These calculated values have been blurred a little, so none is exact

Within approximate HSE06, Al at a Zr site paired with a Si atom occupying a Hf site in HfZrO4 (space group Pc) (an ordered alloy) is found to have a binding energy of the complex formed via Al_Zr(-1) + Si_Hf(+1) → Al_Zr–Si_Hf(0) of 1.06 eV.
Within approximate HSE06, the Mo_W substitutional defect immediately neighbouring substitutional Cl on the S site in tungstenite (WS2) (space group P63/mmc) is found to have a binding energy at E_F = mid-gap of 0.15 eV.